Predictions of a model fitted to DFT for materials that may not exist (not first-principles results)

We ran ML-r2SCAN+rVV10 on monoclinic BiIn3Pd [P2_1/m] and found that its ħω_p is 4.73 eV. We ran ML-r2SCAN+rVV10 on a (001) slab of tetragonal BrOTh [P4/nmm] and found that its work function φ is 3.37 eV. We ran ML-r2SCAN+rVV10 on orthorhombic P3Rb5Si [Pnma] and found that its average electron effective mass is 1.27 m0. We ran ML-r2SCAN+rVV10 with HSE06 band edges on Fm-3m Li2S(110) on I4mm BaSrTi2O6(110) [perovskite (100)] and found that its hole barrier from Li2S into BaSrTi2O6 is 1.62 eV. We ran ML-r2SCAN meta-GGA on rhombohedral HfMn9Zr2 [R-3m] and found that its bulk modulus K is 76 GPa. We ran ML-r2SCAN+rVV10 on SrCa2B6Se12 [P4/nbm] and found that its hole effective mass m_h* is 1.00 m0. We ran ML-HSE06 hybrid DFT on a (10-10) slab of hexagonal Hf2N2S [P6_3/mmc] (from the bulk band edges) and found that its ionisation energy is 5.82 eV. We ran ML-r2SCAN with HSE06 band edges on the Ba_Y defect in cubic yttrium oxide [Ia-3] (in the growth that favours it most) (remark: further charges may be stable) and found that its defect formation energy at mid-gap is 0.96 eV. When monoclinic K3MnS3 [P2_1/c] is calculated with ML-r2SCAN+rVV10, the estimated energy gap is 0.62 eV. We ran ML-r2SCAN+rVV10 on Nb(110) (Im-3m) on La2Hf2O7(110) (Fd-3m) (remark: this method failed a lab check) and found that its interfacial work of separation is 1.16 J/m^2. When monolayer antimonene/Ni(100) is calculated with ML-r2SCAN+rVV10 with HSE06 band edges (remark: this method failed a lab check), the n-type barrier height is 0.94 eV. We ran ML-r2SCAN+rVV10 on Rh2O3(100) (Pbcn) on SrCN2(01-12) (R-3m) (remark: this method failed a lab check) and found that its interfacial work of separation is 1.51 J/m^2. When the V_S× defect in orthorhombic potassium sulfide [Pnma] (S-rich) is calculated with ML-r2SCAN+rVV10, the E_f is 4.80 eV. We ran ML-r2SCAN meta-GGA on cubic BaInSrZn [F-43m] and found that its bulk modulus K is 26.5 GPa. When tetragonal RuTi2W [P4/mmm] is calculated with ML-r2SCAN meta-GGA, the bulk modulus K is 217 GPa. When a (111) slab of orthorhombic Co2Ge7Sc3 [Cmmm] is calculated with ML-r2SCAN meta-GGA, the surface energy is 1.14 J/m^2. When a (11-21) slab of trigonal CuSi3Ti2 [P-3m1] is calculated with ML-r2SCAN meta-GGA, the surface energy is 1.60 J/m^2. When CaYSbSe4 [P2/m] is calculated with ML-r2SCAN+rVV10, the formation energy per atom is -1.54 eV per atom. We ran ML-r2SCAN+rVV10 on BL PtTi2S6 (remark: this method failed a lab check) and found that its work of adhesion is 0.319 J/m^2. When monoclinic Al2Cr2Mn2O13Ti2 [P2_1] is calculated with ML-r2SCAN meta-GGA, the κ_L (avg., isotopically pure, 300 K, r2SCAN-BTE) is 9.5 W/(m·K). We ran ML-r2SCAN meta-GGA on monoclinic O13Sc2Sr4Y2 [P2_1/c] and found that its rigidity modulus is 62 GPa. We ran ML-r2SCAN+rVV10 on monolayer HfS2/Bi(0001) and found that its unrelaxed work of separation W_sep is 0.29 J/m^2. We ran ML-r2SCAN meta-GGA on Mg and Pt on each other's sites in RaMg3Pt3 [C2/m] (charge: 0) and found that its energy required to interchange two atoms on nearby lattice sites is 1.54 eV. We ran ML-r2SCAN meta-GGA on orthorhombic MgMn2Ru6 [Immm] and found that its estimated energy gap is 0.00 eV.